Estimates from a network trained on simulations for possibly hypothetical materials (not calculations)

ML-r2SCAN+U run on Mg3CoFeO6 (C2/c) finished: effective mass of holes = 4.9 m_e
ML-r²SCAN run on BeAl2SiO6 (P1) finished: effective mass of holes = 3.3 m_e
ML-r²SCAN run on Sb4O4(SO4)(OH)2 (Pca21) finished: effective mass of holes = 3.04 m_e
ML-r2SCAN+rVV10 run on K3Na4In6GaCl15 (C2/c) finished: effective mass of holes = 4.6 m_e